These calculated values have been blurred a little, so none is exact.

The approximate DFT-HSE06 result for the (-2/-1) level relative to the valence band maximum of a zirconium–vacancy defect pair (Zr_Hf–V_Hf) in ferroelectric orthorhombic hafnium(IV) oxide (remark: the host may rearrange around Zr_Hf–v_Hf(-1); Zr_Hf–v_Hf can rearrange into a lower defect) is 2.10 eV.
Property: (+1/+2) level relative to the valence band maximum; system: an aluminum–silicon defect pair (Al_In–Si_In) in bixbyite diindium trioxide; approximate DFT-HSE06 value: 0.70 eV.
What does approximate DFT-HSE06 give for the (0/+2) level relative to the valence band maximum of a phosphorus–hydrogen defect pair (P_C–H_i) in 4H-carborundum? 1.1 eV.
We report the approximate PBE0 (-1/0) level relative to the valence band maximum for Ti on Si's site in beta-Si3N4 (P63/m) as 4.12 eV.
If approximate DFT-r2SCAN is used for a carbon–nitrogen defect pair (C_S–N_S) in 2H-tungsten(IV) sulfide (P6_3/mmc) (remark: C_S–N_S(-2) has its parts in two layers), the resulting (-2/-1) level relative to the valence band maximum is about 0.3 eV.
For the (+1/+2) level relative to the valence band maximum of a scandium–silicon defect pair (Sc_Hf–Si_Hf) in ferroelectric orthorhombic hafnium(IV) oxide (remark: the host may rearrange around Sc_Hf–Si_Hf(+1); the host may rearrange around Sc_Hf–Si_Hf(+2)), approximate PBE0 yields about 0.9 eV.
In approximate PBE0, the (-2/0) level relative to the valence band maximum associated with Ca on Y's site next to interstitial H in cubic Y2O3 (Ia-3) is 4.7 eV.
Result for a scandium–tantalum defect pair (Sc_Zr–Ta_Zr) in baddeleyite (zirconium(IV) oxide), approximate DFT-HSE06 level, (-1/0) level relative to the valence band maximum: about 4.66 eV.
The (+1/+2) level relative to the valence band maximum for a tin–vacancy defect pair (Sn_Zn–V_Zn) in zinc monoxide, according to approximate DFT-HSE06, is -0.50 eV.
In the case of a carbon–tantalum defect pair (C_O–Ta_Hf) in o-hafnium(IV) oxide (Pca2_1), the (-3/-1) level relative to the valence band maximum from approximate PBE0 is about 5.50 eV.
Based on approximate DFT-HSE06, the (+1/+2) level relative to the valence band maximum for Lu on Hf's site next to Mg on Hf's site in monoclinic HfO2 (P21/c) (remark: the host may rearrange around Lu_Hf–Mg_Hf(+2); the host may rearrange around Lu_Hf–Mg_Hf(+1)) is estimated at 0.3 eV.
The predicted (0/+2) level relative to the valence band maximum for a sodium–phosphorus defect pair (Na_Cd–P_Te) in cadmium(II) telluride (remark: the host may rearrange around Na_Cd–P_Te(+2); the host may rearrange around Na_Cd–P_Te(0); a lower state of Na_Cd–P_Te(0) may be missing), using approximate DFT-HSE06, is 0.02 eV.
Modelling a carbon–titanium defect pair (C_O–Ti_Hf) in monoclinic hafnium(IV) oxide (remark: some electrons of C_O–Ti_Hf(-3) may be the host's own) with approximate PBE0, one finds that the (-3/-2) level relative to the valence band maximum is about 5.63 eV.
This section concerns a zirconium–vacancy defect pair (Zr_Y–V_Y) in cubic yttrium sesquioxide (remark: the host may rearrange around Zr_Y–v_Y(+1)), whose (-2/+1) level relative to the valence band maximum in approximate DFT-HSE06 is about 1.7 eV.
In this work, the (-2/0) level relative to the valence band maximum for a tin substitutional on hafnium (Sn_Hf) in monoclinic hafnium(IV) oxide at the approximate PBE0 level is about 5.04 eV.
[approximate DFT-r2SCAN] The (0/+2) level relative to the valence band maximum for a hydrogen–hydrogen defect pair (H_i–H_i) in tetragonal germanium(IV) oxide (remark: at or just beyond a band edge in HSE06) is about 3.0 eV.
